Compound & Symmetry & Method & Hole effective mass along the c axis [m₀] \\
\hline
MoCrIn2O6 & I4/mmm & ML-r2SCAN+U & 2.83 \\
RbNa2PO4 & I-42m & ML-r2SCAN & 8.0 \\